# Neural-network predictions for real and hypothetical materials (not calculations)

Within ML-DFT-r2SCAN, NaWSbO6 (Cmmm) is found to have an electron effective mass of 0.67 m_e.
Within ML-DFT-r2SCAN, WFeAl2Si2 (Pmma) is found to have a formation energy of -0.22 eV/atom.
the (111) GaInPt$_2$ surface (P2$_1$/m) was studied in an ML model of the study of adsorption in HSE06 (starting from r2SCAN's structures), where its adsorption energy of O by HSE06 equals 1.38 eV.
Within ML-r2SCAN, quasi-harmonic to first order, Mg4ScS5 (I4/mmm) is found to have a mean linear thermal expansion at 300 K by r2SCAN of 15.2 10⁻⁶/K.
orthorhombic SrLaGaS4 (Pnma) was studied in ML-r2SCAN+rVV10, where its bulk modulus equals 54 GPa.
Within ML-DFT-r2SCAN, Hf$_4$C$_3$ (C2/m) is found to have a resistivity at 300 K of 22.2 μΩ cm.
Within ML-DFT-HSE06, LaFeO$_3$ (P6$_3$/mmc) is found to have an electronic permittivity of 4.93.
Within ML-r2SCAN+rVV10, SnBeCuNaS$_4$ (I$\bar{4}$) is found to have a shear modulus of 21.0 GPa.
Within ML-DFT-r2SCAN, the (113) Ga$_3$Pt$_2$ surface (Fmmm) is found to have a work function of 4.57 eV.
YAc$_3$O$_6$ (Ia$\bar{3}$) (temperature: 300) was studied in ML-DFT-r2SCAN, where its mean lattice thermal conductivity with one isotope of each element at 300 K by the Boltzmann equation in r2SCAN equals 5.5 W/(m K).
Within ML-DFT-r2SCAN, the (001) IrRu$_2$Y$_3$ surface (P4/mmm) is found to have a work function of 3.59 eV.
CaTa$_2$O$_{11}$P$_2$ (R$\bar{3}$c) was studied in ML-DFT-r2SCAN, where its mean lattice thermal conductivity with one isotope of each element at 300 K by the Boltzmann equation in r2SCAN equals 2.44 W/(m K).
the (111) Al$_2$Hf$_6$O surface (Fm$\bar{3}$m) was studied in ML-DFT-r2SCAN, where its work function equals 4.21 eV.
NaAsSe$_2$ (P6$_3$/mmc) was studied in ML-DFT-r2SCAN, where its shear modulus equals 22.1 GPa.
Within ML-r2SCAN+rVV10 with HSE06 band edges, 1L-InSe on a ZrSiSe electrode (remark: this method failed a lab check) is found to have an electron barrier of 0.83 eV.
Within ML-r2SCAN+rVV10, the Co$_2$FeAl(110)/CsS(011) interface (remark: this method failed a lab check) is found to have a work of separation of 0.88 J/m².
LaInSn$_2$Sb$_2$Au$_5$ (P6$_3$mc) was studied in ML-DFT-r2SCAN, where its plasma frequency equals 3.68 eV.
a-Zr$_{0.95}$Bi$_{0.05}$O$_{1.247}$N$_{0.485}$ was studied in ML-r2SCAN+rVV10 (remark: a learned potential made the glass), where its Young's modulus equals 144 GPa.
Interstitial H (H$_{\mathrm{i}}$) in Ga$_2$Cr$_2$TbNaO$_{11}$ (P$\bar{1}$) was studied in ML-DFT-HSE06 (remark: further charges may be stable; 4f levels left out), where its transition level above valence band (+1/0) equals 2.20 eV.
Within ML-r2SCAN on a learned potential's paths, diffusion of interstitial Se in Bi$_4$SrBa$_3$Se$_{10}$ (Pm) (path: the easiest) is found to have a migration barrier of 0.43 eV.
YLuF6 (P-3m1) was studied in ML-DFT-r2SCAN, where its electron effective mass equals 0.71 m_e.
Within ML-r2SCAN+rVV10, Ga$_2$TlLi$_3$O$_6$ (Pc) is found to have an estimated band gap of 2.00 eV.
In$_3$TlTa$_6$S$_{13}$ (R$\bar{3}$m) was studied in ML-r2SCAN+rVV10, quasi-harmonic to first order, where its mean linear thermal expansion at 300 K by r2SCAN equals 13.1 10⁻⁶/K.
Within ML-r2SCAN+rVV10, Ru(0001) on top of anatase-structured TiO$_2$(101) (remark: this method failed a lab check) is found to have a work of separation of 1.32 J/m².